| Crystal | Space group | System | Functional | Remark | Result |
|---|---|---|---|---|---|
| amorphous Co46Ge29Se25 | - | - | ML-r²SCAN+rVV10 | a learned potential made the glass | E_form -0.07 eV atom⁻¹ |
| Sc2Rh4ZnIn | R-3m | - | ML-r2SCAN meta-GGA | - | shear modulus G 72 GPa |
| Bi2ScInO6(01-12) slab | R3 | - | ML-r2SCAN meta-GGA | - | ΔE_H* (r2SCAN) 0.01 eV |
| PtAuTe3 | P21/m | - | ML-PBEsol + spin-orbit coupling | - | room-temperature resistivity 59 micro-ohm cm |
| MoSi2 (110) (molybdenum disilicide structure)–Ru (0001) interface | - | - | ML-r²SCAN+rVV10 | this method failed a lab check | work of separation 5.06 J m-2 |
| junction between In0.5625Al0.1875Ga0.25P and AlAs, pseudomorphic on GaAs(001) | - | - | ML-HSE06 + spin-orbit coupling | this method failed a lab check | electron barrier from the first layer into the second layer -0.11 eV |
| amorphous Zr69Te22Ti9 oxide | - | - | ML-r2SCAN meta-GGA | a learned potential made the glass | static dielectric constant 21.4 |
| ScZr2 | I4/mmm | neutral Sc vacancy, Sc-rich | ML-r2SCAN meta-GGA | - | formation energy 2.15 eV |
| Rh(001) on TeO2(101) (paratellurite structure) | - | - | ML-r²SCAN+rVV10 with HSE06 band edges | - | Schottky barrier Φ_n 2.00 eV |
| Hf3Zn5CN4 | I-42m | - | ML-r²SCAN+rVV10 | - | shear modulus G 80 GPa |
| CaMoO4 (001) (scheelite structure)–NiAl (110) interface | - | - | ML-r²SCAN+rVV10 with HSE06 band edges | - | Schottky barrier Φ_n 0.53 eV |
| Li2SiI4Se | Pbcm | (100) surface, from the bulk band edges | ML-r2SCAN meta-GGA | - | E_vac − E_VBM 6.23 eV |